| Formula | Theory | Remark | Result |
|---|---|---|---|
| cubic zinc sulfide (110)/gallium arsenide (110) heterojunction | ML-r²SCAN+rVV10 with HSE06 band edges | - | VBO (ZnS − GaAs) -1.6 eV |
| tetragonal germanium dioxide (100)/BaTiSi3O9(11-20) heterojunction | ML-r²SCAN+rVV10 with HSE06 band edges | - | VBO (GeO2 − BaTiSi3O9) 0.3 eV |
| sodium selenide (111)/hafnium silicate (110) heterojunction | ML-r²SCAN+rVV10 with HSE06 band edges | - | VBO (Na2Se − HfSiO4) 4.2 eV |
| palladium(II) selenide (001)/cubic zinc sulfide (110) heterojunction | ML-r²SCAN+rVV10 with HSE06 band edges | - | VBO (PdSe − ZnS) 0.9 eV |
| CsAgO(101)/beryllium aluminate (010) heterojunction | ML-r²SCAN+rVV10 with HSE06 band edges | - | VBO (CsAgO − BeAl2O4) 2.5 eV |
| copper aluminum ditelluride (110)/beryllium selenide (110) heterojunction | ML-r²SCAN+rVV10 with HSE06 band edges | - | VBO (CuAlTe2 − BeSe) 1.2 eV |
| copper indium oxide (11-20)/iron disulfide (100) heterojunction | ML-r²SCAN+rVV10 with HSE06 band edges | - | VBO (CuInO2 − FeS2) 0.7 eV |
| Fm-3m Li2Te(111) on R-3m RbHoSe2(10-14) | ML-r²SCAN+rVV10 with HSE06 band edges | 4f levels left out | VBO (Li2Te − RbHoSe2) 0.2 eV |
| InSbS3(001)/magnesium oxide (100) heterojunction | ML-r²SCAN+rVV10 with HSE06 band edges | - | VBO (InSbS3 − MgO) 0.0 eV |
| SrN2O6(100)/gallium phosphide (110) heterojunction, lattice match 2 | ML-r²SCAN+rVV10 with HSE06 band edges | - | VBO (SrN2O6 − GaP) -4.3 eV |
| mercuric iodide (001)/copper indium sulfide (101) heterojunction | ML-r²SCAN+rVV10 with HSE06 band edges | - | VBO (HgI2 − CuInS2) -0.7 eV |
| aluminum antimonide (111)B/ditellurium pentoxide (10-1) heterojunction, lattice match 2 | ML-r²SCAN+rVV10 with HSE06 band edges | - | VBO (AlSb − Te2O5) 2.3 eV |
| rhombohedral lanthanum aluminate (10-14)/tin selenide (010) [Cmcm] heterojunction | ML-r²SCAN+rVV10 with HSE06 band edges | - | VBO (LaAlO3 − SnSe) -3.4 eV |
| Fm-3m Ba2MgWO6(110) on Fm-3m Rb2O(110), fit 2 | ML-r²SCAN+rVV10 with HSE06 band edges | - | VBO (Ba2MgWO6 − Rb2O) -2.3 eV |
| calcium sulfate (100)/Ag2GeS3(100) heterojunction, lattice match 2 | ML-r²SCAN+rVV10 with HSE06 band edges | - | VBO (CaSO4 − Ag2GeS3) -2.8 eV |
| lead sulfide (100)/Sr3BiN(110) heterojunction | ML-r²SCAN+rVV10 with HSE06 band edges | - | VBO (PbS − Sr3BiN) -1.1 eV |